Machine-learning estimates, not calculations

[ML-predicted r²SCAN+rVV10] I4/mmm WSi2(110) on Im-3m Li(110): separation work = 2 J m⁻²